Approximate values: calculated results with some random noise added.

At the approximate HSE06 level, the E(solute at interface) − E(solute in bulk Al₀.₂₅Ga₀.₇₅As) for Se in place of As at the interface of Al0.25Ga0.75As on GaAs(001) (1.56×10¹⁴ per cm²) is 0.0 eV.
The approximate HSE06+SOC functional places the segregation energy relative to the bulk for silicon contacted by amorphous Ti₀.₃₃Si₀.₆₇ (sample 2) with P in place of Si at site 1 of plane 3 (4 neighboring Si atoms) at -0.73 eV.
For Bi substituting for N at the Al₀.₂₅Ga₀.₇₅N/GaN(0001) heterointerface (2.85×10¹⁴ cm⁻²), approximate r2SCAN gives the E(solute at interface) − E(solute in bulk Al₀.₂₅Ga₀.₇₅N) as -0.4 eV.
The approximate HSE06+SOC VBO (In₀.₄₃₇₅Al₀.₅₆₂₅P relative to AlAs₀.₆₈₇₅P₀.₃₁₂₅) for the InAlP (43.75% In)/AlAsP (31.25% P) heterojunction on GaAs(001) is 0.0 eV.
This section concerns interstitial O in HfO2 (Pca21) (remark: the host may rearrange around O_i(+2)), whose metastable trap level Et − Ev (+/2+) in approximate HSE06 is 1.2 eV.
Approximate r2SCAN with HSE06 band edges φBn for a TaB contact on BeTe(001) (remark: this method failed its lab check): about 1.9 eV.
In the approximate r2SCAN description of a vacancy–N defect pair (V(O)–N(O)) in α-quartz silicon(IV) oxide (remark: N_O–v_O(+1) has rearranged away from the named sites), the binding energy (energy released on pairing) for N(O)[0] + V(O)[+] -> (N(O)–V(O))[+] is about 3.6 eV.
For a Fe(110) contact to ML WSi₂N₄ (remark: this method failed a lab check: a barrier's change between two contacts, against spectra), the approximate r2SCAN+rVV10 with HSE06 band edges φBn is 0.68 eV.
Approximate r2SCAN (VASP, on a learned potential's structure, coarse mesh) puts the ΔE_seg per defect for a Σ5 (100) twist grain boundary in Cu with vacancies at both the loose site and the tight site at -0.4 eV.
The entry for the Cd-for-Ga or Cd-for-In substitution at the heterointerface of In₀.₅Ga₀.₅As on (001)-oriented InP (1.43×10¹⁴ cm⁻²) records the approximate r2SCAN E(solute at interface) − E(solute in bulk In₀.₅Ga₀.₅As) as 0.03 eV.
For the PtS₂/MoS₂ vdW heterojunction (remark: this method failed a lab check: barrier for holes), approximate r2SCAN+rVV10 with HSE06 band edges gives the VBO (MoS₂ relative to PtS₂) as 0.09 eV.
The binding energy (energy released on pairing) for Fermi energy at the conduction band edge obtained with approximate HSE06 for a C–Al defect pair (C(Ge)–Al(Ge)) in germanium is 0.3 eV.
